Machine-learning estimates, not calculations

Fm-3m LiBr(100) on I-42m Cu2ZnGeSe4(001) | estimated r2SCAN+rVV10 | ideal work of separation: 0.46 J m-2
film of NdGaO₃(100) on BaF₂(110) | estimated r2SCAN+rVV10 | ideal work of separation: 0.91 J m-2
film of MgAu(110) on HfC(100) | estimated r2SCAN+rVV10 | ideal work of separation: 1.68 J m-2
Sb(0001) on YF3(001) (β-YF3 structure) | estimated r2SCAN+rVV10 (remark: this method failed a lab check: a work of adhesion's change between two substrates) | ideal work of separation: 0.29 J m-2
film of Ti₆O(10-10) on Ag(111) | estimated r2SCAN+rVV10 | ideal work of separation: 2.63 J m-2
film of Nb₄N₅(100) on Cd(10-10) | estimated r2SCAN+rVV10 | ideal work of separation: 1.29 J m-2
Pm-3m TiIr3(100) on Pm-3m ZrRh3(100) | estimated r2SCAN+rVV10 | ideal work of separation: 6.6 J m-2
film of PrNbO₄(22-1) on La₃TaO₇(110) | estimated r2SCAN+rVV10 | ideal work of separation: 1.68 J m-2
Pmmn Cu3Al(100) on Pm-3m Cu3Au(111) | estimated r2SCAN+rVV10 | ideal work of separation: 3.37 J m-2
film of Mo₃Ga(110) on In(110) | estimated r2SCAN+rVV10 | ideal work of separation: 2.97 J m-2
Pm-3m Ba3SnO(110) on I4/mmm Ba4Sb2O(001) | estimated r2SCAN+rVV10 (remark: this method failed a lab check: work of separation) | ideal work of separation: 0.58 J m-2
Pt(001)/Mo₂N(001) stack | estimated r2SCAN+rVV10 (remark: this method has passed no lab check, and failed one on pairs that react) | ideal work of separation: 4.2 J m-2
Pm-3m ZrIr3(110) on Fm-3m HoAs(100) | estimated r2SCAN+rVV10 | ideal work of separation: 3.1 J m-2
Co(0001)/Ti-ended Ti₂SnC(0001) stack | estimated r2SCAN+rVV10 (remark: this method has passed no lab check, and failed one on pairs that react) | ideal work of separation: 4.88 J m-2
film of ZnSb(010) on Ba₃Nb₂O₈(01-12) | estimated r2SCAN+rVV10 | ideal work of separation: 0.68 J m-2
Fm-3m Fe3Al(111) on P63/mcm Zr5Al3C(0001) | estimated r2SCAN+rVV10 | ideal work of separation: 3.53 J m-2
Pb(111)/WB(110) stack | estimated r2SCAN+rVV10 (remark: this method has passed no lab check, and failed one on pairs that react) | ideal work of separation: 1.53 J m-2
film of Sr(0001) on PtGe(001) | estimated r2SCAN+rVV10 | ideal work of separation: 2.11 J m-2
film of TiAl(101) on YSe(100) | estimated r2SCAN+rVV10 | ideal work of separation: 1.62 J m-2
film of Ru(0001) on Sr₃Sn₂O₇(100) | estimated r2SCAN+rVV10 (remark: this method failed a lab check: work of separation) | ideal work of separation: 1.01 J m-2
film of LaCd(100) on TaP(001) | estimated r2SCAN+rVV10 | ideal work of separation: 2.94 J m-2
film of LiNbO₃(11-20) on MgPdF₆(11-20) | estimated r2SCAN+rVV10 | ideal work of separation: 0.69 J m-2
F-43m GaSb(110) on R-3m TlBiTe2(01-12) | estimated r2SCAN+rVV10 | ideal work of separation: 0.42 J m-2
Cu(111) on TiSi2(001) (C49 structure) | estimated r2SCAN+rVV10 (remark: this method has passed no lab check, and failed one on pairs that react) | ideal work of separation: 2.96 J m-2
Ti(0001) on BN(0001) (layered boron nitride structure) | estimated r2SCAN+rVV10 (remark: this method failed its lab check) | ideal work of separation: 0.76 J m-2
P63/mcm Zr5Al3C(0001) on R-3m Bi2GeTe4(0001) | estimated r2SCAN+rVV10 (remark: this method failed a lab check: work of separation) | ideal work of separation: 1.92 J m-2
film of Pt(111) on Ba₂NF(01-12) | estimated r2SCAN+rVV10 (remark: this method failed a lab check: work of separation) | ideal work of separation: 1.13 J m-2
film of LaRh(010) on Ti(10-10) | estimated r2SCAN+rVV10 | ideal work of separation: 2.69 J m-2
film of Ni₃Sn₄(20-1) on Nb₆C₅(110) | estimated r2SCAN+rVV10 | ideal work of separation: 2.92 J m-2
film of PrPt₂(110) on ZnAl₂Se₄(001) | estimated r2SCAN+rVV10 (remark: this method failed a lab check: work of separation) | ideal work of separation: 1.89 J m-2
film of CoPt(100) on Ba₂ZnAs₂(010) | estimated r2SCAN+rVV10 (remark: this method failed a lab check: work of separation) | ideal work of separation: 1.66 J m-2
film of TaIr₃(111) on YbIn(111) | estimated r2SCAN+rVV10 | ideal work of separation: 3.46 J m-2